# A fitted model's guesses for known or invented materials (not simulated directly)

With ML-r2SCAN, we obtain for Hf2Ag10HgAu [I-4] an estimated Eg of 0.0 eV.